{"formula": "WP", "sg": "#187", "case": "(0001) surface plane", "xc": "ML-RPBE", "H adsorption energy (RPBE) [eV]": -0.63}